AlFe2GeRuTi3 (Cmmm, No. 65); ML-r²SCAN; Drude plasma energy ħΩ_p: 2.09 eV
Cu4Te32Pd5Rh15 (P3); ML-r²SCAN; Drude plasma energy ħΩ_p: 2.02 eV
Au2PdTi (I4/mmm, No. 139); ML-r²SCAN; Drude plasma energy ħΩ_p: 3.44 eV
Au4Ba2CaGa3 (P-4m2, No. 115); ML-r²SCAN; Drude plasma energy ħΩ_p: 3.57 eV
Pd9IrAu2 (P4/mmm); ML-r²SCAN; Drude plasma energy ħΩ_p: 4.52 eV
GdFe9Ir7Pb (P3m1); ML-r2SCAN, from the Fermi surface; mean plasma energy ħω_p: 2.58 eV
BCaIr2Zn2 (P4/mmm, No. 123); ML-r²SCAN; Drude plasma energy ħΩ_p: 4.11 eV
Be2Cu3AgSb4 (P-4m2); ML-r²SCAN; Drude plasma energy ħΩ_p: 5.02 eV
N16VY7Zr8 (P-1, No. 2); ML-r²SCAN; Drude plasma energy ħΩ_p: 3.08 eV
In6MnRh4Zn11 (P4/m, No. 83); ML-r²SCAN; Drude plasma energy ħΩ_p: 3.53 eV
GeHfTi (Ima2, No. 46); ML-r²SCAN; Drude plasma energy ħΩ_p: 2.90 eV
Ge8Lu2Mg2Ni5Sr5 (P2/m, No. 10); ML-r²SCAN; Drude plasma energy ħΩ_p: 2.98 eV
Hf3SnRh2 (P4/mmm); ML-r²SCAN; Drude plasma energy ħΩ_p: 4.28 eV
B4Be4W5 (I4/mmm, No. 139); ML-r²SCAN; Drude plasma energy ħΩ_p: 3.84 eV
CuHgZn14 (P-6m2, No. 187); ML-r2SCAN, from the Fermi surface; mean plasma energy ħω_p: 7.19 eV
CdHg4Se5 (P3m1, No. 156); ML-r2SCAN+rVV10; Drude plasma energy ħΩ_p: 0.43 eV
Al2GaPdSc4 (R-3m, No. 166); ML-r²SCAN; Drude plasma energy ħΩ_p: 3.32 eV
Ba4O10V3 (I4/mmm, No. 139); ML-r²SCAN; Drude plasma energy ħΩ_p: 1.93 eV
Ni2PtY5 (I4/mcm, No. 140); ML-r²SCAN; Drude plasma energy ħΩ_p: 2.18 eV
ScKIr2 (P4/mmm); ML-r²SCAN; Drude plasma energy ħΩ_p: 5.54 eV
Cu5Mg4Si4 (R3m, No. 160); ML-r²SCAN; Drude plasma energy ħΩ_p: 5.20 eV
GaNiV2 (Immm, No. 71); ML-r²SCAN; Drude plasma energy ħΩ_p: 3.78 eV
Be12Nb (I4/mmm, No. 139); ML-r²SCAN; Drude plasma energy ħΩ_p: 4.66 eV
AlMoNi2 (P4/mmm, No. 123); ML-r²SCAN; Drude plasma energy ħΩ_p: 5.45 eV